Calculated results with some random noise added

compound; symmetry; case; theory; remark; binding energy at E_F = the host's own trapped hole's level [eV]
HfZrO4; Pc; Y substituting for Hf adjacent to La on the Hf sublattice, an ordered alloy; approximate HSE06; "the host may rearrange around La_Hf–Y_Hf(+2); the host may rearrange around La_Hf(+2); the host may rearrange around Y_Hf(+1)"; 0.58